crystal; symmetry; theory; remark; highest-frequency Γ mode without LO–TO splitting [cm^-1]
orthorhombic Rb2SrBeH6; Cmc21, orthorhombic; ML-r2SCAN; without LO-TO splitting; 1635
monoclinic Ba4Fe2WMoO12; C2, monoclinic; ML-r2SCAN+U; without LO-TO splitting; 798
tetragonal CsAu2NbO4; I-42d, tetragonal; ML-r2SCAN; without LO-TO splitting; 874
orthorhombic NbZnAs; Pnma, orthorhombic; ML-r2SCAN; without LO-TO splitting; 272
LaNiO3; R-3c; ML-r2SCAN+U; without LO-TO splitting; 583
tetragonal Lu2CrO6; I-42m, tetragonal; ML-r2SCAN; without LO-TO splitting; 943
orthorhombic SrCu10O6; Pnna, orthorhombic; ML-r2SCAN+U; without LO-TO splitting; 668
orthorhombic Sr2MgBiP; Cmc21, orthorhombic; ML-r2SCAN+rVV10; without LO-TO splitting; 300
monoclinic In2Sb3Br2Cl3; C2/m, monoclinic; ML-r2SCAN+rVV10; without LO-TO splitting; 243
triclinic GaTiF6; P-1, triclinic; ML-r2SCAN+U; without LO-TO splitting; 634
hexagonal InY11O17; P63/mmc, hexagonal; ML-r2SCAN; without LO-TO splitting; 659
tetragonal K2Zr2Ag2GeTe6Se2; P-4, tetragonal; ML-r2SCAN; without LO-TO splitting; 268
Al21Zn9SnGe8N39; P2221; ML-r2SCAN; without LO-TO splitting; 846
orthorhombic Ca3Cu4O7; Cmmm, orthorhombic; ML-r2SCAN+U; without LO-TO splitting; 646
rhombohedral CaY2SnO6; R-3, rhombohedral; ML-r2SCAN; without LO-TO splitting; 639
monoclinic GdMoO4; P21/c, monoclinic; ML-PBEsol+U; without LO-TO splitting; 818